Estimates for ideal, clean interfaces

CuTe(001) (Pmmn) on Ca3SiO(110) (Pnma) by ML-predicted r2SCAN+rVV10 (remark: this method failed a lab check: work of separation) -> work of separation 1 J/m²